Surrogate-model predictions for real and hypothetical materials (not first-principles results).

1. (0001) NaZnInS$_3$ surface (R3m), from the bulk band edges: ML-r2SCAN+rVV10 ionization potential (IP) 3.32 eV
2. NdYSc2O6 (P42/nmc), (211) surface, from the bulk band edges: ML-DFT-r2SCAN (remark: 4f levels left out) ionization potential (IP) 6.00 eV